Every entry in this file is a machine-learned estimate of what the listed functional would return, not a calculated or measured result. Some random noise has been added.

Within estimated r²SCAN+rVV10, the relaxed adhesion energy (work per area to split the interface, minimized over which surface keeps the impurity) for corundum-type Al₂O₃(11-20) covered first with manganese at 1/4 monolayer coverage and then with Cu(111) (remark: this method failed a lab check: a work of adhesion's change between two substrates) comes to about 1.2 J/m2.
Density functional theory with estimated r²SCAN+rVV10 puts the relaxed separation work for Os(0001) in contact with W-terminated WC(0001) across an interface containing 8.0 atoms of hydrogen per square nanometre (remark: this method has passed no lab check, and failed one on pairs that react) at about 4.3 J/m2.
What does estimated r²SCAN+rVV10 give for the relaxed work of separation of an overlayer of Al(111) on HfC(110) with sulfur at 3.8 atoms per nm² at the buried interface (remark: this method has passed no lab check, and failed one on pairs that react)? 2.31 J/m2.
For the separation energy per unit area (after relaxation, impurity kept on the side that minimizes the energy) for the Cu(111)/B-terminated ReB₂(0001) stack with boron at 0.78 monolayer coverage between the layers (remark: this method has passed no lab check, and failed one on pairs that react), the estimated r²SCAN+rVV10 value is 2.3 J/m2.
The predicted work of adhesion (energy per area to part the interface into relaxed surfaces, leaving the impurity where the energy is lower) for the interface between NiAl(110) and NiSi(111) containing an amount of fluorine equivalent to 0.44 ML (remark: this method has passed no lab check, and failed one on pairs that react), using estimated r²SCAN+rVV10, is 1.34 J/m2.
For the work of separation after relaxation of Pt(111) on MgGa₂O₄(001) with 0.81 ML of titanium where the two meet (remark: this method failed a lab check: a work of adhesion's change between two substrates), estimated r²SCAN+rVV10 yields about 2.4 J/m2.
Based on estimated r²SCAN+rVV10, the film-substrate work of separation (including relaxation, with the impurity remaining on the surface where it is more stable) for the Cu(111)/MgGa₂O₄(001) interface after the addition of fluorine at a coverage of 2/3 ML (remark: this method failed a lab check: a work of adhesion's change between two substrates) is estimated at about 0.6 J/m2.
Note that the estimated r²SCAN+rVV10 interfacial work of separation (both surfaces relaxed, impurity retained by the one that binds it more strongly) for Pt(111) bonded to La₂O₃(0001) with hydrogen at 2.1 atoms per nm² in between (remark: this method failed a lab check: a work of adhesion's change between two substrates) is 1.3 J/m2.
The table lists the estimated r2SCAN relaxed separation work for the TiAl(101)-on-BeAl₂O₄(101) interface carrying 7.9e14 fluorine atoms per square centimetre (remark: not checked against measurements) as about 1.0 J/m2.
The entry for an overlayer of Pd(111) on PdCoO₂(01-12) with hydrogen at 0.75 monolayer coverage at the buried interface (remark: this method has passed no lab check, and failed one on pairs that react) records the estimated r²SCAN+rVV10 interfacial work of separation as 1.5 J/m2.
Q: What is the estimated r²SCAN+rVV10 relaxed work of separation (cost per unit area of detaching the film, with the impurity on the more favourable face) for the Cu(111)/Ti-terminated Ti₂SC(0001) boundary decorated with fluorine at 6.5 atoms per nm² (remark: this method has passed no lab check, and failed one on pairs that react)? A: 1.14 J/m2.
Going by estimated r2SCAN, the work of separation (relaxed separated slabs minus the joined interface, per unit area, with the impurity on its preferred side) for the Al₃Sc(111)/Al-terminated V₂AlC(0001) interface with 6.4e14 fluorine atoms per square centimetre (remark: not checked against measurements) should be about 0.93 J/m2.
